Surrogate-model predictions

formula	space group	system	method	remark	transition level above valence band (-3/-5) [eV]
monoclinic hafnium oxide	#14	Lu–vacancy complex (Lu(Hf)–V(Hf))	estimated HSE	shallow levels aren't counted	2.39